# A fitted model's guesses for real and hypothetical materials (not first-principles results)

Calculations on the scandium nickel phosphide ScNiP (space group #129) with ML-r2SCAN meta-GGA yield a width of the magnon spectrum of 345 meV.

With ML-r2SCAN meta-GGA, we obtain for the Co-Ga compound Co8Ga5 (space group #166) a magnetization M of 0.793 μB per atom.